compound	symmetry	theory	work function [eV]
Ti4NbCr (21-1)	C2/m	ML-r²SCAN	3.86